# Estimates from a network trained on simulations for known or invented materials (not calculations)

According to ML-r²SCAN with HSE06's shift, amorphous Hf0.77P0.23O1.54N0.38 (remark: a learned potential made the glass; this method failed a lab check) has a predicted Tauc gap of 4.30 eV.